Estimated by a model fitted to DFT

Compound & Symmetry & Case & Functional & Result \\
\hline
silicon & - & Cu at an interstitial site adjacent to Ni at an interstitial site & ML-estimated HSE06 hybrid DFT & Eb ((Cu_i-Ni_i)⁺¹ formed from Cu_i⁺¹ + Ni_i⁰, positive if bound) 0.12 eV \\
wurtzite ZnO & P63mc & Hf on Zn's site next to O on Zn's site & ML-predicted HSE06 hybrid DFT & Eb (neutral defects, positive if bound) 3.02 eV \\
tungstenite (tungsten disulfide) & P63/mmc & Ca substitutional on W adjacent to a P substitutional on S & ML-estimated HSE06 hybrid DFT & Eb ((Ca_W-P_S)⁻¹ formed from Ca_W⁰ + P_S⁻¹, positive if bound) 0.64 eV \\
zinc-blende GaAs & F-43m & O on As's site next to interstitial Li & ML-estimated HSE06 hybrid DFT & Eb (neutral defects, positive if bound) 1.33 eV \\
monoclinic hafnium oxide & - & B substitutional on Hf adjacent to a Ti substitutional on Hf & surrogate HSE06 hybrid DFT & Eb (neutral defects, positive if bound) 0.32 eV \\
wurtzite BeO & P63mc & Ga on Be's site next to Ta on Be's site & ML-predicted HSE06 hybrid DFT & Eb ((Ga_Be-Ta_Be)⁻¹ formed from Ga_Be⁻¹ + Ta_Be⁰, positive if bound) 1.69 eV \\
4H-silicon carbide & - & B substitutional on C adjacent to F at an interstitial site & surrogate HSE06 hybrid DFT & Eb ((B_C-F_i)⁰ formed from B_C⁻¹ + F_i⁺¹, positive if bound) 1.9 eV \\
cubic boron arsenide & F-43m & In substitutional on B adjacent to an Y substitutional on B & surrogate HSE06 hybrid DFT & Eb ((In_B-Y_B)⁺¹ formed from In_B⁰ + Y_B⁰ + h⁺, positive if bound) -0.07 eV \\
disilicon dinitride oxide & Cmc21 & antisite O on the N sublattice adjacent to an Y substitutional on Si & ML-predicted HSE06 hybrid DFT & Eb ((O_N-Y_Si)⁰ formed from O_N⁺¹ + Y_Si⁻¹, positive if bound) 2.2 eV \\
carbon & Fd-3m & substitutional Li atom adjacent to H at an interstitial site & ML-estimated HSE06 hybrid DFT & Eb ((Li_C-H_i)⁻² formed from Li_C⁻² + H_i⁰, positive if bound) 4.04 eV \\
bixbyite indium oxide & - & Li at an interstitial site adjacent to interstitial O & ML-HSE06 hybrid DFT & Eb (EF at the CBM, positive if bound) 1.27 eV \\
ZrSiO4 & I41/amd & As on O's site next to interstitial Cu & estimated HSE06 hybrid DFT & Eb ((As_O-Cu_i)⁰ formed from As_O⁻¹ + Cu_i⁺¹, positive if bound) 1.26 eV \\
zinc-blende SiGe & F-43m & Zn on Ge's site next to Zn on Si's site, an ordered alloy & ML-HSE06 hybrid DFT & Eb ((Zn_Ge-Zn_Si)⁻¹ formed from Zn_Ge⁻² + Zn_Si⁰ + h⁺, positive if bound) 0.73 eV \\
alpha-quartz silica & P3221 & Si vacancy adjacent to Na at an interstitial site & ML-estimated HSE06 hybrid DFT & Eb (neutral defects, positive if bound) 5.52 eV \\
HZO & Pc & K substitutional on Zr adjacent to a Li substitutional on Zr, ordered mixed crystal & ML-estimated HSE06 hybrid DFT & Eb ((K_Zr-Li_Zr)⁻¹ formed from K_Zr⁻¹ + Li_Zr⁰, positive if bound) 2.01 eV \\
indium phosphide & - & Sn substitutional on In adjacent to K at an interstitial site & estimated HSE06 hybrid DFT & Eb ((Sn_In-K_i)⁰ formed from Sn_In⁺¹ + K_i⁺¹ + 2 e⁻, positive if bound) -0.28 eV \\
β-silicon nitride & P63/m & Ag substitutional on Si adjacent to an Al substitutional on Si & ML-estimated HSE06 hybrid DFT & Eb (neutral defects, positive if bound) 0.51 eV \\
magnesium oxide & - & Li substitutional on Mg adjacent to Mn at an interstitial site & ML-HSE06 hybrid DFT & Eb (neutral defects, positive if bound) 5.16 eV \\
baddeleyite (zirconia) & - & In substitutional on Zr adjacent to a La substitutional on Zr & ML-predicted HSE06 hybrid DFT & Eb ((In_Zr-La_Zr)⁰ formed from In_Zr⁰ + La_Zr⁰, positive if bound) 1.27 eV \\
IGZO & P2/m & Si substitutional on Zn adjacent to Cr at an interstitial site, ordered mixed crystal & surrogate HSE06 hybrid DFT & Eb ((Si_Zn-Cr_i)⁺⁵ formed from Si_Zn⁺² + Cr_i⁺³, positive if bound) -1.59 eV \\
β-Ga2O3 & C2/m & Se on O's site next to Te on O's site & ML-HSE06 hybrid DFT & Eb (neutral defects, positive if bound) 0.21 eV \\
tetragonal strontium titanate & I4/mcm & F substitutional on O adjacent to a F substitutional on O & ML-estimated HSE06 hybrid DFT & Eb (neutral defects, positive if bound) -0.15 eV \\
Cu2O & Pn-3m & Cd on Cu's site next to Mg on Cu's site & ML-HSE06 hybrid DFT & Eb ((Cd_Cu-Mg_Cu)⁺¹ formed from Cd_Cu⁰ + Mg_Cu⁺¹, positive if bound) 0.35 eV \\
rutile titanium dioxide & P42/mnm & Sn substitutional on Ti adjacent to Cr at an interstitial site & estimated HSE06 hybrid DFT & Eb ((Sn_Ti-Cr_i)⁺¹ formed from Sn_Ti⁰ + Cr_i⁺¹, positive if bound) -0.02 eV \\